- monoclinic Co2 Ir5 Ni2 (C2/m), (001) surface plane: ML-DFT-r2SCAN electron work function 4.90 eV
- BaSc8Sn2Te8 (Cmcm), (112) surface: ML-DFT-r2SCAN electron work function 3.54 eV
- monoclinic Ru1 S1 Ti1 (P21/c), (001) surface plane: ML-DFT-r2SCAN electron work function 4.15 eV
- cubic Cu1 Rh2 S4 (Fd-3m), (111) surface plane: ML-DFT-r2SCAN electron work function 4.99 eV
- ZnCu6Ge2Au7 (P-6m2), (0001) surface: ML-DFT-r2SCAN electron work function 4.78 eV
- orthorhombic Al2 Cr3 Rh18 Ru1 (Immm), (100) surface plane: ML-DFT-r2SCAN electron work function 4.76 eV
- hexagonal Al3 Sb3 Zr2 (P63/mcm), (0001) surface plane: ML-DFT-r2SCAN electron work function 4.12 eV
- tetragonal Al3 As6 Ni6 W2 Zr3 (I-42d), (101) surface plane: ML-r2SCAN+rVV10 electron work function 4.45 eV
- hexagonal Al3 C5 Li2 Th10 (P63mc), (11-20) surface plane: ML-r2SCAN+rVV10 electron work function 2.99 eV
- orthorhombic Ag1 Hf3 S6 (Cmcm), (310) surface plane: ML-r2SCAN+rVV10 electron work function 4.66 eV
- rhombohedral C1 Se2 V2 (R-3m), (01-18) surface plane: ML-r2SCAN+rVV10 electron work function 5.18 eV
- Nb3As (Cmcm), (113) surface: ML-DFT-r2SCAN electron work function 4.01 eV